# Values estimated by a neural network for known or invented materials

At the ML-r²SCAN+rVV10 level, Immm V3B4(001) on F-43m LiZnP(110) shows a shortest distance across of 2.27 Å.
According to ML-r²SCAN+rVV10, Pm-3m RbCaF3(110) on P42/nmc ZrO2(101) has a shortest distance across of 2.06 Å.
At the ML-r²SCAN+rVV10 level, orthorhombic molybdenum trioxide (100) on top of tetragonal tin dioxide (100) shows a shortest distance across of 2.48 Å.
According to ML-r²SCAN+rVV10, Fm-3m Pb(100) on Fd-3m CoAl2O4(100) has a shortest distance across of 2.34 Å.
At the ML-r²SCAN+rVV10 level, cubic iron(110) on top of rutile-type iridium oxide (110) shows a shortest distance across of 1.91 Å.
At the ML-r²SCAN+rVV10 level, cubic rubidium selenide (111) on top of hexagonal molybdenum ditelluride (0001) shows a shortest distance across of 3.62 Å.
At the ML-r²SCAN+rVV10 level, tetragonal lithium cyanamide (101) on top of tetragonal copper zinc germanium selenide (101) shows a shortest distance across of 1.97 Å.
According to ML-r²SCAN+rVV10, hexagonal titanium diboride (0001) on top of cubic gallium arsenide (110) has a shortest distance across of 2.47 Å.